# Neural-network predictions (not simulated directly)

W₂MoSe₆ (space group P-6m2, #187), Nb_Mo defect
functional: ML-r²SCAN+rVV10 with HSE06 band edges
remark: further charges may be stable
acceptor level (0/1−) above E_v: 0.10 eV

Sr₂GePb₄O₈ (space group Fm-3m, #225)
functional: ML-DFT (r2SCAN)
α_V/3 at 300 K: 10.8 ppm/K